# A fitted model's guesses for possibly hypothetical materials (not calculations)

Na₂MnGe₂S₆ in C2/m, temperature: 300; ML-r2SCAN meta-GGA; direction-averaged phonon thermal conductivity of the isotopically pure crystal at room temperature from the Boltzmann transport equation with r2SCAN: 1.8 W/m·K
YIrSb in Pnma, (100) surface; ML-r2SCAN meta-GGA; surface energy per unit area: 1.3 J m-2
Ca₃AlCo₄GeP₃ in Cmmm; ML-r2SCAN meta-GGA; orientation-averaged linear expansion coefficient α(300 K): 12 ppm/K
amorphous indium-selenium-sulfur (7 at.% In, 35 at.% Se and 58 at.% S); ML-r2SCAN+rVV10 (remark: a learned potential made the glass); tensile modulus: 13 GPa
manganese carbide Mn₃C₂ in R3̄c, (0001) slab; ML-r2SCAN meta-GGA; surface energy per unit area: 2.2 J m-2
magnesium zirconium nitride MgZr₃N₄ in I4/mmm, (100) slab; ML-r2SCAN meta-GGA; r2SCAN-calculated adsorption energy E_ads for CH₃: 0.4 eV
Si₈FePd₇Bi₈(210) surface in F4̄3m; ML-r2SCAN meta-GGA; surface energy per unit area: 0.7 J m-2
bismuth tin iridium oxide BiSnIrO₆ in P3̄1c; ML-r2SCAN meta-GGA; bulk elastic modulus: 135 GPa
silver bismuth indium selenide AgBi₂InSe₅ in C2/m; ML-r2SCAN meta-GGA; static dielectric constant ε_0: 52
R-3c InF3(10-14) on P-3m1 Zr5Te6(11-20); ML-r2SCAN+rVV10 (remark: this method failed a lab check); W_sep: 1.9 J m-2
fcc Pt(100)/hexagonal Sc₂O₂S(0001); ML-r2SCAN+rVV10 with HSE06 band edges (remark: this method failed a lab check); n-SBH: 1.8 eV
scandium tungsten nitride ScW₂N₅ in Cm; ML-r2SCAN meta-GGA; formation energy from the elements: -0.8 eV atom⁻¹
a-Zr₀.₈Ti₀.₂O₁.₄₅N₀.₃₆ in contact with GaN; ML-r2SCAN with hybrid band edges (remark: a learned potential made the glass; this method failed a lab check); barrier height for electrons going from GaN to Zr₀.₈Ti₀.₂O₁.₄₅N₀.₃₆: 0.6 eV
Te₂SiO₄ in Cmc2₁, neutral Te-site vacancy (V_Te), Te-rich; ML-r2SCAN meta-GGA; formation energy E_f: 0.6 eV
β-In₀.₂₅Ga₁.₇₅O₃–β-Al₁.₅In₀.₅O₃ heterointerface, strained to β-In₀.₂₅Ga₁.₇₅O₃ (2̄01); an ML model of a dielectric-dependent hybrid + spin-orbit coupling (remark: this method failed a lab check); barrier height for holes going from β-In₀.₂₅Ga₁.₇₅O₃ to β-Al₁.₅In₀.₅O₃: 0.2 eV
LuMo on amorphous ZrO2 with 4.5 O/nm² between them; ML-r2SCAN meta-GGA (remark: a learned potential made the glass); unrelaxed W_sep: 4.3 J m-2
trigonal SrSb₂O₆(101̄1) on top of cubic C(111); ML-r2SCAN+rVV10 with HSE06 band edges; barrier height for holes going from SrSb₂O₆ to C: -1.8 eV
CuMgBe₂AlO₅ in R3m; ML-r2SCAN meta-GGA; effective mass of electrons: 0.7 m_e
a-Si₂₄.₆Y₁₄.₅O₄₀.₈N₂₀.₁; ML-r2SCAN meta-GGA (remark: a learned potential made the glass); predicted energy gap including band tails: 3.6 eV
barium lanthanum gallium chloride BaLaGa₂Cl₁₁ in C2/m; ML-r2SCAN+rVV10; effective mass of electrons: 16 m_e
platinum gallium arsenide Pt₅GaAs in P4/mmm, Pt_As + As_Pt antisite pair, charge: 0; ML-r2SCAN meta-GGA; ΔE for site exchange of a nearby atom pair: 2.3 eV
a-Si₂₀.₈Al₁₂Y₇.₂O₃₉.₆N₂₀.₄; ML-r2SCAN with HSE06's shift (remark: a learned potential made the glass; this method failed a lab check); predicted Tauc bandgap E_g: 5.0 eV
Ge₁₀H₁₀O₂S₂ in C2/c; ML-r2SCAN+rVV10; bulk elastic modulus: 16 GPa
In₀.₂₅Al₀.₃₇₅Ga₀.₃₇₅P–Al₀.₁₈₇₅Ga₀.₈₁₂₅As₀.₃₁₂₅P₀.₆₈₇₅ heterointerface, strained to Al₀.₂₅Ga₀.₇₅P (110); ML-HSE06 + spin-orbit coupling (remark: this method failed a lab check); barrier height for electrons going from In₀.₂₅Al₀.₃₇₅Ga₀.₃₇₅P to Al₀.₁₈₇₅Ga₀.₈₁₂₅As₀.₃₁₂₅P₀.₆₈₇₅: 0.2 eV